# Surrogate-model predictions for real and hypothetical materials (not first-principles results)

Q: What does ML-r2SCAN with spin–orbit coupling give for Zn2OsH6 (Fm-3m)?
A: The valence spin splitting is 0.00 meV.

Task: estimate the ML-r2SCAN with spin–orbit coupling result for Br16H8O10Al2 (I4122).
Answer: valence spin splitting 3.62 meV

Q: What does ML-r2SCAN with spin–orbit coupling give for Be2ZnSb2 (Pnma)?
A: The valence spin splitting is 0.00 meV.

Q: What does ML-r2SCAN with spin–orbit coupling give for orthorhombic CsVGeS3 (Cmcm, no. 63)?
A: The valence spin splitting is 0.00 meV.

Task: estimate the ML-r2SCAN with spin–orbit coupling result for orthorhombic MgZnBeS3 (Pna21, no. 33).
Answer: valence spin splitting 0.00 meV

Task: estimate the ML-r2SCAN with spin–orbit coupling result for triclinic BaNa6Np3Cu4ClO20 (P-1, no. 2).
Answer: valence spin splitting 0.00 meV

Q: What does ML-r2SCAN with spin–orbit coupling give for monoclinic CsPN2 (C2/c, no. 15)?
A: The valence spin splitting is 0.00 meV.

Q: What does ML-r2SCAN with spin–orbit coupling give for AcWN3 (R3m)?
A: The valence spin splitting is 5.03 meV.

Task: estimate the ML-r2SCAN with spin–orbit coupling result for Ag2Ga2TeSe3 (C2).
Answer: valence spin splitting 28.17 meV

Task: estimate the ML-r2SCAN with spin–orbit coupling result for trigonal YAgAsBr (P-3m1, no. 164).
Answer: valence spin splitting 0.00 meV

Task: estimate the ML-r2SCAN with spin–orbit coupling result for triclinic Li3AlO3 (P-1, no. 2).
Answer: valence spin splitting 0.00 meV

Task: estimate the ML-r2SCAN with spin–orbit coupling result for triclinic B13H18O2 (P-1, no. 2).
Answer: valence spin splitting 0.00 meV

Q: What does ML-r2SCAN with spin–orbit coupling give for monoclinic CsUO3Cl (P21/m, no. 11)?
A: The valence spin splitting is 0.00 meV.

Q: What does ML-r2SCAN with spin–orbit coupling give for monoclinic O6H5Sb3 (P21/m, no. 11)?
A: The valence spin splitting is 0.00 meV.

Task: estimate the ML-r2SCAN with spin–orbit coupling result for NaLi3Ca4F12 (Im-3).
Answer: valence spin splitting 0.00 meV

Task: estimate the ML-r2SCAN with spin–orbit coupling result for IrGaP (P21/c).
Answer: valence spin splitting 0.00 meV

Q: What does ML-r2SCAN with spin–orbit coupling give for YAl2IO8 (Cmmm)?
A: The valence spin splitting is 0.00 meV.

Task: estimate the ML-r2SCAN with spin–orbit coupling result for monoclinic Cs5Ti2BO8 (P2, no. 3).
Answer: valence spin splitting 0.25 meV

Q: What does ML-r2SCAN with spin–orbit coupling give for Rb5OICl2 (Pnma)?
A: The valence spin splitting is 0.00 meV.

Task: estimate the ML-r2SCAN with spin–orbit coupling result for triclinic Ca3C3Se (P1, no. 1).
Answer: valence spin splitting 0.10 meV

Q: What does ML-r2SCAN with spin–orbit coupling give for triclinic CoTe2Br6 (P-1, no. 2)?
A: The valence spin splitting is 0.00 meV.

Task: estimate the ML-r2SCAN with spin–orbit coupling result for monoclinic K2Hf3Sc3AgSe12 (P21, no. 4).
Answer: valence spin splitting 1.52 meV

Task: estimate the ML-r2SCAN with spin–orbit coupling result for monoclinic C6H5ON2Cl (P21/c, no. 14).
Answer: valence spin splitting 0.00 meV

Task: estimate the ML-r2SCAN with spin–orbit coupling result for triclinic NaV3O7 (P1, no. 1).
Answer: valence spin splitting 0.27 meV

Task: estimate the ML-r2SCAN with spin–orbit coupling result for Gd2YH3O3 (Imm2).
Answer: valence spin splitting 0.73 meV

Task: estimate the ML-r2SCAN with spin–orbit coupling result for Zn2ZrO4 (R-3).
Answer: valence spin splitting 0.00 meV

Q: What does ML-r2SCAN with spin–orbit coupling give for monoclinic TlZnAsO4 (P21, no. 4)?
A: The valence spin splitting is 3.69 meV.

Task: estimate the ML-r2SCAN with spin–orbit coupling result for Hg3Ge20Si3 (Pm-3n).
Answer: valence spin splitting 0.00 meV

Task: estimate the ML-r2SCAN with spin–orbit coupling result for monoclinic H3C9Br2Cl4O3 (P21/c, no. 14).
Answer: valence spin splitting 0.00 meV

Q: What does ML-r2SCAN with spin–orbit coupling give for cubic SrSe (Pm-3m, no. 221)?
A: The valence spin splitting is 0.00 meV.

Task: estimate the ML-r2SCAN with spin–orbit coupling result for tetragonal Rb10O3Cl4 (I4/mmm, no. 139).
Answer: valence spin splitting 0.00 meV

Q: What does ML-r2SCAN with spin–orbit coupling give for tetragonal CsSrSb (P4/nmm, no. 129)?
A: The valence spin splitting is 0.00 meV.